Estimated by a model fitted to DFT

* rhombohedral lithium tantalate (R3c, #161), diffusion of interstitial Ga, rhombohedral, q = +3: ML-predicted HSE migration barrier 2.04 eV